## film of Ta$_{2}$Si on InAlAs$_{2}$ (001)
ML-r2SCAN meta-GGA results
energy per unit interface area: 1.25 J/m^2

## orthorhombic MgInAlS$_{4}$ in Fdd2, 300 K
ML-r2SCAN meta-GGA results
lattice thermal conductivity κ$_{pure}$ of isotopically pure material: 4.8 W/(m K)

## Al3P2Se in P-3m1
ML-r2SCAN meta-GGA results
bulk elastic modulus: 50.4 GPa

## amorphous In55Ge30Mg15 oxide
ML-r2SCAN+rVV10 results
remark: a learned potential made the glass
formation energy per atom: -1.92 eV atom⁻¹

## monolayer ZrS3 on Ir(111)
ML-r2SCAN+rVV10 with HSE06 band edges results
remark: this method failed a lab check
E$_{c}$ − E$_{F}$ at the interface: 0.26 eV

## monoclinic K$_{3}$TlPa$_{2}$Te$_{6}$ in C2/m
ML-r2SCAN+rVV10 results
average electron effective mass: 17.6 m0

## boron-sulfur glass (58 at.% B and 42 at.% S)
ML-r2SCAN with HSE06's shift results
remark: a learned potential made the glass; this method failed a lab check
estimated Tauc bandgap E$_{g}$: 2.75 eV

## Cd2SnSiAs4 in I-4, at 300 K
ML-r2SCAN+rVV10 results
lattice thermal conductivity κ$_{pure}$ of isotopically pure material: 6.3 W/(m K)

## Mg (0001) bonded to TaN (001) (rock salt structure)
ML-r2SCAN+rVV10 results
remark: this method failed a lab check
ideal work of separation: 1.56 J/m^2

## germanium-silicon-selenium glass (27 at.% Ge, 43 at.% Si and 30 at.% Se)
ML-r2SCAN meta-GGA results
remark: a learned potential made the glass
dielectric constant κ (static): 13.8

## tetragonal InRhS$_{3}$ in I4$_{1}$/amd, vacant In site (Va$_{\mathrm{In}}$), defect formation energy minimized over growth conditions
ML-r2SCAN+rVV10 with HSE06 band edges results
remark: further charges may be stable
defect formation energy with E$_{F}$ halfway between the VBM and CBM: 1.91 eV

## junction between In$_{0.25}$Ga$_{0.75}$As$_{0.25}$P$_{0.75}$ and Al$_{0.625}$Ga$_{0.375}$P on GaP(001)
ML-HSE06 + spin-orbit coupling results
remark: this method failed a lab check
valence band offset of the first layer with respect to the second layer: 0.70 eV

## Zr (0001) [P6$_{3}$/mmc]/FeP$_{2}$ (101) [Pnnm]
ML-r2SCAN+rVV10 with HSE06 band edges results
remark: this method failed a lab check
E$_{c}$ − E$_{F}$ at the interface: 0.72 eV

## Fm-3m BaF2(110) on P-1 In4Sn3O12(001)
ML-r2SCAN+rVV10 with HSE06 band edges results
valence band offset of the film with respect to the substrate: -1.87 eV

## junction between Zn$_{0.9375}$Mg$_{0.0625}$Se and Zn$_{0.3125}$Cd$_{0.4375}$Mg$_{0.25}$S on ZnSe(001)
ML-HSE06 + spin-orbit coupling results
remark: this method failed a lab check
conduction band offset of the second layer with respect to the first layer: -0.27 eV

## tetragonal Pb$_{2}$SeF$_{2}$ in I4/mmm, (0 0 1) face, from the bulk band edges
ML-HSE06 hybrid DFT results
ionisation energy: 5.53 eV

## film of Mg$_{2}$Cu on SiGe (110)
ML-r2SCAN meta-GGA results
energy per unit interface area: 0.61 J/m^2

## trigonal CaTi(PO$_{4}$)$_{2}$ in P$\bar{3}$m1
ML-r2SCAN meta-GGA results
average electron effective mass: 1.49 m0

## Te9As5S6 in R-3m
ML-r2SCAN+rVV10 results
shear elastic modulus: 13.9 GPa

## monoclinic NaCl$_{5}$ in Cm
ML-r2SCAN+rVV10 results
E$_{form}$: -0.76 eV atom⁻¹

## KTaO3/SrZrO3 on PbZr0.75Ti0.25O3(001)
an ML model of a dielectric-dependent hybrid + spin-orbit coupling results
remark: this method failed a lab check
valence band offset of the first layer with respect to the second layer: 0.46 eV

## bilayer PdS$_{2}$
ML-r2SCAN+rVV10 results
remark: this method failed a lab check
W$_{sep}$: 0.400 J/m^2

## junction between In$_{0.8125}$Al$_{0.1875}$As and In$_{0.5}$Al$_{0.4375}$Ga$_{0.0625}$As on GaSb(110)
ML-HSE06 + spin-orbit coupling results
remark: this method failed a lab check
conduction band offset of the second layer with respect to the first layer: 0.17 eV

## Ta alloyed with La (T = 550 K)
ML-r2SCAN meta-GGA results
grain boundary segregation free energy: -1.35 eV